At the ML-r²SCAN+rVV10 with HSE06 band edges level, a BaCu₂S₂ (100)/AgGaTe₂ (103) heterostructure shows a conduction band offset Ec(BaCu₂S₂) − Ec(AgGaTe₂) of 0.76 eV.
According to ML-r²SCAN+rVV10 with HSE06 band edges, Fm-3m CdO(100) on F-43m YPtSb(100) has a conduction band offset Ec(CdO) − Ec(YPtSb) of -1.95 eV.
According to ML-r²SCAN+rVV10 with HSE06 band edges, a Ba₃V₂O₈ (011̄2)/BaSnO₃ (100) heterostructure has a conduction band offset Ec(Ba₃V₂O₈) − Ec(BaSnO₃) of 2.39 eV.
At the ML-r²SCAN+rVV10 with HSE06 band edges level, a Li₂S (110)/CdP₂ (100) heterostructure shows a conduction band offset Ec(Li₂S) − Ec(CdP₂) of 0.64 eV.
According to ML-r²SCAN+rVV10 with HSE06 band edges, a tetragonal BaTiO₃ (100)/K₃P (0001) heterostructure, coincidence cell 2 has a conduction band offset Ec(BaTiO₃) − Ec(K₃P) of -0.29 eV.
At the ML-r²SCAN+rVV10 with HSE06 band edges level, a Tb₂O₂Te (103)/Ba₃P₂O₈ (0001) heterostructure (remark: 4f levels left out) shows a conduction band offset Ec(Tb₂O₂Te) − Ec(Ba₃P₂O₈) of -1.93 eV.
At the ML-r²SCAN+rVV10 with HSE06 band edges level, a MgTe (112̄0)/cubic ZrO₂ (111) heterostructure shows a conduction band offset Ec(MgTe) − Ec(ZrO₂) of 0.73 eV.
At the ML-r²SCAN+rVV10 with HSE06 band edges level, P-3m1 La2O3(0001) on Cmcm InVO4(010) shows a conduction band offset Ec(La₂O₃) − Ec(InVO₄) of 2.36 eV.
According to ML-r²SCAN+rVV10 with HSE06 band edges, I41/amd TiO2(101) on Pnma CaZrO3(100) has a conduction band offset Ec(TiO₂) − Ec(CaZrO₃) of -1.89 eV.
According to ML-r²SCAN+rVV10 with HSE06 band edges, a BAs (110)/SrS₂ (100) heterostructure has a conduction band offset Ec(BAs) − Ec(SrS₂) of -0.25 eV.
According to ML-r²SCAN+rVV10 with HSE06 band edges, a Sr₂GeSe₄ (010)/CdSnP₂ (100) heterostructure has a conduction band offset Ec(Sr₂GeSe₄) − Ec(CdSnP₂) of 0.73 eV.
According to ML-r²SCAN+rVV10 with HSE06 band edges, a BeSe (110)/Li₃TaO₄ (001) heterostructure has a conduction band offset Ec(BeSe) − Ec(Li₃TaO₄) of 0.13 eV.
According to ML-r²SCAN+rVV10 with HSE06 band edges, a GeSe (100)/Sr₂Si (001) heterostructure has a conduction band offset Ec(GeSe) − Ec(Sr₂Si) of -0.06 eV.
At the ML-r²SCAN+rVV10 with HSE06 band edges level, F-43m CdS(110) on P63mc PbI2(0001) [4H polytype] shows a conduction band offset Ec(CdS) − Ec(PbI₂) of 0.08 eV.
At the ML-r²SCAN+rVV10 with HSE06 band edges level, a CaSe (100)/cubic CdS (110) heterostructure shows a conduction band offset Ec(CaSe) − Ec(CdS) of 1.22 eV.
According to ML-r²SCAN+rVV10 with HSE06 band edges, a NaH (100)/Ge (100) heterostructure has a conduction band offset Ec(NaH) − Ec(Ge) of 1.45 eV.